Estimates, from a fitted model

# ML-estimated bandgap [electronvolts]; ML-estimated average volume per atom [Å³]; ML-estimated high-frequency dielectric constant; ML-estimated thermal conductivity [W/(m K)]; ML-estimated bulk modulus [GPa]
Na₂Li₀.₉₆Ag₀.₀₄AlF₆: 7.89 10.8 1.73 2.5 58
Nd2InCoO6: 1.91 12.3 4.78 2.7 174
InO₆SbBa₂: 3.08 14.1 4.14 5.9 161
Si0.07P0.93: 1.48 21 8.8 5.7 27.7
EuCd₁.₈Ca₀.₂Sb₂: 0.48 30 16.2 1.5 40.5
Rb2AgBiI2.58Br3.42 (space group Fm-3m): 2.05 38 4.98 0.32 21.1
PbCl₀.₂₅Br₀.₇₅F (space group P4/nmm): 4.12 22 4.66 0.55 42.8
K₄Ta₂O₁₁: 4.43 15.5 2.67 1.3 35.3